a-SiO$_2$/a-HfO$_2$ interface with Ge–Ca oxide interlayer (cation ratio 50:50) by ML-DFT-r2SCAN (remark: a learned potential made the glass; this method failed a lab check; the HfO2 is largely crystalline) -> threshold shift -0.468 V